Estimated by a model fitted to DFT

At the ML-r²SCAN+rVV10 level, Ta3Al2C(110) on a β-W(110) substrate shows a work of separation of 5.6 J m-2.